Calculated results with some random noise added

formula, space group, system, functional, remark, result
2H-WSe₂, -, H–vacancy complex (Hᵢ–V_W), approximate HSE, -, (-/2-) level relative to the valence band maximum 0.86 eV
rutile (TiO₂), -, Ga-on-Ti substitution (GaTi), approximate HSE, sensitive to the host's soft mode, (0/-) level relative to the valence band maximum 0.63 eV
ordered Hf₀.₅Zr₀.₅O₂, Pc, "La–Al complex (LaHf–AlZr), long-range-ordered alloy", approximate HSE, the host may rearrange around Al_Zr–La_Hf(+1); the host may rearrange around Al_Zr–La_Hf(0), (+/0) level relative to the valence band maximum 0.43 eV
indium gallium zinc oxide (InGaZnO₄), P2/m, "Li–Li complex (LiZn–LiZn), long-range-ordered alloy", approximate HSE, the host may rearrange around Li_Zn–Li_Zn(0), complex binding energy (isolated defects minus complex) for (Li_Zn-Li_Zn) (q = 0) from Li_Zn (q = 0) + Li_Zn (q = 0) -0.12 eV
cadmium telluride (CdTe), -, Cl–Cl complex (ClTe–ClTe), approximate HSE, the host may rearrange around Cl_Te–Cl_Te(0), (2+/0) level relative to the valence band maximum 1.87 eV
gallium nitride (GaN), -, "diffusion of interstitial Ta, 2+ charge state, unpaired electrons: 1", approximate r²SCAN, -, (0 0 1) in-plane migration barrier 1.49 eV
zinc-blende ZnS, F4̄3m, "diffusion of interstitial Ca, 2+ charge state", approximate r²SCAN, -, three-dimensional migration energy 0.79 eV
aluminum nitride (AlN), -, "diffusion of interstitial B, 3+ charge state", approximate r²SCAN, -, (0 0 1) in-plane migration barrier 1.13 eV
diamond-cubic C, Fd3̄m, "diffusion of interstitial Mn, neutral charge state, unpaired electrons: 1", approximate HSE, "If the spin changes on the way, to 3 unpaired electrons, the barrier in r2SCAN could be as low as 1.38 eV; If the spin changes on the way, to 3 unpaired electrons, the barrier in HSE06 could be as low as 0.82 eV", three-dimensional migration energy 1.66 eV
bulk 2H-MoS₂, P6₃/mmc, "diffusion of interstitial F, 1- charge state", approximate HSE, "r2SCAN's barrier changed by -0.11 eV from the smaller supercell to the larger, so it may not be converged in the cell's size", (0 0 1) in-plane migration barrier 0.86 eV
diamond-cubic Ge, Fd-3m, In on Ge's site next to Sb on Ge's site, approximate HSE, -, complex binding energy (isolated defects minus complex) for neutral defects 0.65 eV
monoclinic HfO₂, P2₁/c, Si–Ba complex (SiHf–BaHf), approximate HSE, the host may rearrange around Ba_Hf–Si_Hf(0); the host may rearrange around Ba_Hf(0), complex binding energy (isolated defects minus complex) for neutral defects 2.06 eV
m-ZrO₂, -, vacancy–Si complex (VO–SiZr), approximate HSE, -, (-/2-) level's depth below the conduction band minimum 0.4 eV
alpha-Al2O3, R-3c, C on O's site next to Ge on Al's site, approximate HSE, C_O–Ge_Al(+7) can rearrange into a lower defect; C_O–Ge_Al(+7) is lower with its parts further apart; C_O–Ge_Al(+7) may not be converged; the host may rearrange around C_O–Ge_Al(+7); C_O(+6) may not be converged, complex binding energy (isolated defects minus complex) for Fermi energy at the valence band edge -3.36 eV
bixbyite In₂O₃, Ia3̄, vacancy–Si complex (VIn–SiIn), approximate HSE, the host may rearrange around Si_In–v_In(+3); v_In(+2) can rearrange into a lower defect; the host may rearrange around v_In(+2), complex binding energy (isolated defects minus complex) for Fermi level at the host's own trapped hole's level 0.94 eV
C-type Sc₂O₃, -, Si–F complex (SiSc–FO), approximate HSE, -, (2+/0) level relative to the valence band maximum 4.82 eV